Estimated by a model fitted to DFT

Na on Si's site next to Sn on Zr's site in ZrSiO4 (I41/amd) was studied in ML-estimated HSE06 (remark: shallow levels aren't counted), where its transition level above valence band (0/-1) equals 1.5 eV.